# Output of a DFT surrogate for real and hypothetical materials (not first-principles results)

Ho3Hf9MgIn3 (C2, monoclinic), (11-1) slab by ML-r2SCAN → specific surface energy 1.55 J/m^2
Sc5AlO4 (P-1) by ML-r2SCAN → predicted bandgap energy 0.00 eV
sodium (111) on a potassium phosphide (10-10) substrate, lattice match 3 by ML-r2SCAN+rVV10 with HSE06 band edges (remark: this method failed a lab check) → electron injection barrier -0.01 eV
BaF2 (Fm-3m, cubic), K atom occupying a Ba lattice site by ML-r2SCAN with HSE06 band edges (remark: further charges may be stable) → (1+/0) defect level above the top of the valence band 1.14 eV